# Values estimated by a neural network for known or invented materials

- AuYF6 [R3m]: ML-r2SCAN+rVV10 estimated Eg 2.33 eV
- YCO3 [R-3c], oxygen interstitial, in the growth that favours it most: ML-r2SCAN with HSE06 band edges (remark: further charges may be stable) defect formation energy at mid-gap 1.39 eV
- Mo3Zn3N [Fd-3m]: ML-DFT (PBEsol) K0 234 GPa
- Nb3SeBr3Cl4 [P3m1]: ML-DFT (r2SCAN) high-frequency dielectric constant ε∞ (r2SCAN) 5.93
- GaNiCoCr [F-43m]: ML-r2SCAN+rVV10 formation energy per atom -0.17 eV per atom
- Si with an a-Y0.5Si0.5O0.7N0.7 overlayer: ML-r2SCAN with hybrid band edges (remark: a learned potential made the glass; this method failed a lab check) conduction band offset (Y0.5Si0.5O0.7N0.7 relative to Si) 1.60 eV
- Na2S [Fm-3m], arsenic atom occupying a sulfur lattice site: ML-r2SCAN with HSE06 band edges (remark: further charges may be stable) (0/1-) CTL above the VBM 2.24 eV
- ScLi2CeTeSe3 [Pm], interstitial magnesium: an ML model of the study of a defect (r2SCAN, against HSE06's band edges) (remark: further charges may be stable) energy of formation of the defect with the Fermi energy at the gap centre, in the growth limit that favours it 0.96 eV
- monolayer WSSe (S side down) on VTe2: ML-r2SCAN+rVV10 with HSE06 band edges (remark: this method failed a lab check) Ec − EF at the interface 0.84 eV
- V2LiRbCs2O7 [C2/m]: ML-DFT (r2SCAN) valence-band hole effective mass 9.5 m0
- Ag5Au3 [I-4m2]: ML-DFT (r2SCAN) formation energy per atom -0.06 eV per atom
- amorphous Nb50La41Ti9 oxide: ML-DFT (r2SCAN) (remark: a learned potential made the glass) static dielectric constant ε0 23.1
- amorphous Si50Zn32Ga12O6 at 2.405 g/cm³: ML-r2SCAN+rVV10 (remark: a learned potential made the glass) E-modulus 104 GPa
- K4Te2Mo9Se6S18 [P2_12_12]: ML-r2SCAN+rVV10 estimated Eg 1.39 eV
- Sn4S5 [C2/m]: ML-hybrid DFT (HSE06) high-frequency relative permittivity 10.8
- bonaccordite (Ni2FeO5B): ML-r2SCAN and HSE06 low-frequency dielectric constant 11.0
- Fm-3m Au(111) on I41/a CaWO4(101): ML-r2SCAN+rVV10 with HSE06 band edges (remark: this method failed a lab check) Ec − EF at the interface 3.08 eV
- Zn0.875Cd0.125O/Ga0.5625Al0.4375N heterojunction, pseudomorphic on In0.125Al0.875N(10−10): ML-HSE06 with spin–orbit coupling (remark: this method failed a lab check) valence band lineup (Cd0.125Zn0.875O measured from Al0.4375Ga0.5625N) 0.52 eV
- Si3Ge with an a-Y0.9Ga0.1O1.5 overlayer: ML-r2SCAN with hybrid band edges (remark: a learned potential made the glass; this method failed a lab check) conduction band offset (Y0.9Ga0.1O1.5 relative to Si3Ge) 1.76 eV
- 2L-CaHCl: ML-r2SCAN+rVV10 (remark: this method failed a lab check) work of separation 0.363 J m⁻²
- Cu3NiCo [R-3m], (12-38) facet: ML-DFT (r2SCAN) workfunction 4.74 eV
- PbRaTeO6 [P312]: ML-hybrid DFT (HSE06) estimated Eg 3.22 eV
- 83.5Ta2O5-16.5BaO glass (mol%): ML-r2SCAN with HSE06's shift (remark: a learned potential made the glass; this method failed a lab check) estimated optical gap E_opt from Tauc extrapolation 4.68 eV
- PdHgMg3Se5 [P2]: ML-DFT (r2SCAN) high-frequency relative permittivity 6.99
- amorphous Ti52Co48 oxide: ML-r2SCAN+rVV10 (remark: a learned potential made the glass) E-modulus 117 GPa
- VTi3Ca3SrN8 [P2_1/m]: ML-DFT (r2SCAN) K0 127 GPa
- amorphous Ga0.82Ti0.11Sc0.07OxNy (N/(N+O) = 0.2): ML-DFT (r2SCAN) (remark: a learned potential made the glass) estimated bandgap with tail states 2.61 eV
- In0.25Ga0.75As0.625Sb0.375/Cd0.375Mg0.625S0.1875Se0.8125 heterojunction, pseudomorphic on InP(001): ML-HSE06 with spin–orbit coupling (remark: this method failed a lab check) conduction band lineup (Cd0.375Mg0.625S0.1875Se0.8125 measured from In0.25Ga0.75As0.625Sb0.375) 0.29 eV
- In(101)–WSSe monolayer (S side down) interface: ML-r2SCAN+rVV10 unrelaxed interfacial cleavage energy 0.42 J m⁻²
- Zn7MgSe8 [F-43m], magnesium diffusing interstitially, ion charge: 2, path: the easiest: ML-r2SCAN+rVV10 on a learned potential's paths migration energy 0.78 eV
- Sn3Se5 [R-3m], (01-15) facet: ML-RPBE E_ads(O) from RPBE 1.29 eV
- TiS2–MoSe2 monolayer interface: ML-r2SCAN+rVV10 unrelaxed interfacial cleavage energy 0.31 J m⁻²